Output of a DFT surrogate (not calculations).

## melt-quenched amorphous Fe73Ta3B24
ML-r2SCAN meta-GGA results
remark: a learned potential made the glass
formation energy: 0.01 eV/atom

## glassy 48TiO2·34BaO·18SiO2
ML-r2SCAN+rVV10 results
remark: a learned potential made the glass
formation energy: -3.32 eV/atom

## amorphous Ag18Ti16Se66
ML-r2SCAN+rVV10 results
remark: a learned potential made the glass
formation energy: -0.42 eV/atom

## amorphous Si55N28Zr17 oxide
ML-r2SCAN+rVV10 results
remark: a learned potential made the glass
formation energy: -2.72 eV/atom

## glassy Al0.77B0.16Mg0.07O0.362N0.735
ML-r2SCAN+rVV10 results
remark: a learned potential made the glass
formation energy: -1.84 eV/atom

## amorphous Si25Zn15Ag8Te52
ML-r2SCAN+rVV10 results
remark: a learned potential made the glass
formation energy: -0.05 eV/atom

## amorphous C33Al29Si25K13 oxide
ML-r2SCAN+rVV10 results
remark: a learned potential made the glass
formation energy: -2.74 eV/atom

## amorphous Fe62Bi33Si5 oxide
ML-r2SCAN+rVV10 results
remark: a learned potential made the glass
formation energy: -1.83 eV/atom

## glassy 56.4ZnO·22.7La2O3·20.9MgO
ML-r2SCAN+rVV10 results
remark: a learned potential made the glass
formation energy: -2.63 eV/atom

## glassy Sn0.74Sc0.2La0.06O1.096N0.516
ML-r2SCAN+rVV10 results
remark: a learned potential made the glass
formation energy: -1.75 eV/atom

## melt-quenched amorphous Co73W7B20
ML-r2SCAN meta-GGA results
remark: a learned potential made the glass
formation energy: 0.07 eV/atom

## glassy Ge34Si21Se21S24
ML-r2SCAN+rVV10 results
remark: a learned potential made the glass
formation energy: -0.21 eV/atom